Output of a DFT surrogate (not first-principles results).

ReO3 on 4H-SiC(0001) by ML-r²SCAN → specific interfacial energy -3.32 J m-2
MnCoSi on Si(110), with Al segregated at the interface by ML-r²SCAN → specific interfacial energy 2.10 J m-2